Estimates from a network trained on simulations for real and hypothetical materials (not first-principles results).

According to ML-r2SCAN+rVV10, La3AuS6 (P-1) has a hole effective mass mp* of 1.26 m_0.
At the ML-r2SCAN+rVV10 level, C2H8Cl2CoN4O2 (Cc, #9) shows a hole effective mass mp* of 13.8 m_0.
According to ML-r2SCAN meta-GGA, Na2TlH3 (P63/mmc, #194) has a hole effective mass mp* of 0.52 m_0.
At the ML-r2SCAN+rVV10 level, Cs5K3NaY2As5 (P-3m1, #164) shows a hole effective mass mp* of 1.82 m_0.
At the ML-r2SCAN+U level, Ac2MgGeO6 (Fm-3m, #225) shows a hole effective mass mp* of 1.90 m_0.
According to ML-r2SCAN+rVV10, Rb2ZnWS4 (Fddd, #70) has a hole effective mass mp* of 2.75 m_0.
At the ML-r2SCAN meta-GGA level, LiSrI3 (Pm-3m, #221) shows a hole effective mass mp* of 1.02 m_0.
At the ML-r2SCAN+U level, MgCoN2O7 (P-1, #2) shows a hole effective mass mp* of 12.4 m_0.
According to ML-r2SCAN, averaged at 300 K, Sr16Ti6RuTcO32 (P-1, #2) has an average effective mass of holes of 8.6 m_0.
According to ML-r2SCAN+U+rVV10, MnPtO4 (P21/c, #14) has an average effective mass of holes of 2.74 m_0.
At the ML-r2SCAN meta-GGA level, BiPdAsO6 (P-1, #2) shows a hole effective mass mp* of 2.05 m_0.
According to ML-r2SCAN meta-GGA, ScSbS3 (Pnma, #62) has a hole effective mass mp* of 1.25 m_0.